## Al5IrIn4 (space group P4/mmm, #123)
ML-r²SCAN results
electronic DOS g(E_F): 0.369 per eV per atom

## SnLaIrGe2 (space group C2/m, #12)
ML-r²SCAN results
optical absorption per unit volume of a small spherical particle in water between 400 and 700 nm: 13.4 μm²/μm³

## SrCa5O6 (space group C2/m, #12), H in an interstitial position (H_i), in the growth limit that most favours this defect
ML-r²SCAN with HSE06 band edges results
remark: further charges may be stable
E_form at the VBM (q = -1): 5.96 eV

## Th10AlSn4 (space group Cmmm, #65)
ML-r²SCAN results
solar absorptivity of the opaque material: 34.6 %